ML estimates for materials that may not exist:

1. Ga2Tm4O8(O2) (Ibam): ML-r2SCAN shifted to the HSE06 gap ideal PCE at 0.5 μm absorber thickness (direct transitions only) 8.9 %
2. Sr3ZrTi2O9 (Fdd2): ML-r2SCAN shifted to the HSE06 gap ideal PCE at 0.5 μm absorber thickness (direct transitions only) 0.1 %
3. K2ZnCl2F2 (C2/m): ML-r2SCAN+U shifted to the HSE06 gap ideal PCE at 0.5 μm absorber thickness (direct transitions only) 0.0 %
4. BiN2F3 (P2_1/m): ML-r2SCAN shifted to the HSE06 gap + spin-orbit coupling ideal PCE at 0.5 μm absorber thickness (direct transitions only) 0.0 %
5. Li4PbO4 (Cmcm): ML-r2SCAN shifted to the HSE06 gap ideal PCE at 0.5 μm absorber thickness (direct transitions only) 4.7 %
6. Sr3Ag2Sc2O5S2 (I4/mmm): ML-r2SCAN shifted to the HSE06 gap ideal PCE at 0.5 μm absorber thickness (direct transitions only) 7.1 %
7. Al2Be2GeO7 (P-42_1m): ML-r2SCAN shifted to the HSE06 gap ideal PCE at 0.5 μm absorber thickness (direct transitions only) 0.0 %
8. K2BiSbPb2Br12 (Pca2_1): ML-r2SCAN+rVV10 shifted to the HSE06 gap ideal PCE at 0.5 μm absorber thickness (direct transitions only) 2.8 %
9. LaYW3O12 (Pm-3n): ML-r2SCAN shifted to the HSE06 gap ideal PCE at 0.5 μm absorber thickness (direct transitions only) 0.0 %
10. NaNbF6 (R-3): ML-r2SCAN shifted to the HSE06 gap ideal PCE at 0.5 μm absorber thickness (direct transitions only) 0.0 %
11. Sr2MnF6 (P4_2/mnm): ML-r2SCAN+U shifted to the HSE06 gap ideal PCE at 0.5 μm absorber thickness (direct transitions only) 0.0 %
12. Ra2PbTiO6 (Fm-3m): ML-r2SCAN shifted to the HSE06 gap ideal PCE at 0.5 μm absorber thickness (direct transitions only) 7.7 %